ML-HSE06 hybrid DFT gives RbCrP2O5S2 (space group C2) an estimated minimum vertical gap between the valence and conduction bands of 3.82 eV.
ML-r2SCAN+rVV10 gives NaMg₂GaTe₄ (sodium magnesium gallium telluride) (space group Pmn2₁) an estimated minimum vertical gap between the valence and conduction bands of 2.31 eV.
ML-r2SCAN meta-GGA gives CaGeO₆Y₂ (space group R-3) an estimated minimum vertical gap between the valence and conduction bands of 5.25 eV.
ML-r2SCAN meta-GGA gives Na4Zr4Cu4SeS3O8 (space group Cmcm) an estimated minimum vertical gap between the valence and conduction bands of 1.76 eV.